Within ML-r2SCAN+U and HSE06, YBi2FeO6 (yttrium bismuth iron oxide) in R3 is found to have a total (electronic + ionic) dielectric constant of 36.
Within ML-r2SCANh, ZrPoO4 in P2/c is found to have a total (electronic + ionic) dielectric constant of 51.
Within ML-r2SCAN and r2SCAN+rVV10, IrSbS3 in R-3 is found to have a total (electronic + ionic) dielectric constant of 23.
NaInS2 (sodium indium sulfide) in Immm was studied in ML-DFT (r2SCAN), where its total (electronic + ionic) dielectric constant equals 17.